a-Ta–Te–Se (21 at.% Ta, 56 at.% Te and 23 at.% Se) was studied in ML-r2SCAN+rVV10 (remark: a learned potential made the glass), where its Young's modulus equals 25 GPa. Within ML-r2SCAN+rVV10, a-HfSiWOx (Hf:Si:W = 64:24:12) (remark: a learned potential made the glass) is found to have a Young's modulus of 96 GPa. a-Si–Te–Se (33 at.% Si, 16 at.% Te and 51 at.% Se) was studied in ML-r2SCAN+rVV10 (remark: a learned potential made the glass), where its Young's modulus equals 14 GPa. amorphous Ta50Te37Si13 oxide was studied in ML-r2SCAN+rVV10 (remark: a learned potential made the glass), where its Young's modulus equals 69 GPa. Within ML-r2SCAN+rVV10, a-Ge–As–Te–S (21 at.% Ge, 24 at.% As, 13 at.% Te and 42 at.% S) (remark: a learned potential made the glass) is found to have a Young's modulus of 20 GPa. Fe–Co–Hf–Zr amorphous alloy (42 at.% Fe, 22 at.% Co, 21 at.% Hf and 15 at.% Zr) was studied in ML-DFT-r2SCAN (remark: a learned potential made the glass; the modulus is about 15% above a fully relaxed glass's), where its Young's modulus equals 111 GPa. amorphous Sb58Al42 oxynitride with 81% N was studied in ML-r2SCAN+rVV10 (remark: a learned potential made the glass), where its Young's modulus equals 95 GPa. Within ML-r2SCAN+rVV10, a-BiNbTiOx (Bi:Nb:Ti = 70:17:13) (remark: a learned potential made the glass) is found to have a Young's modulus of 55 GPa.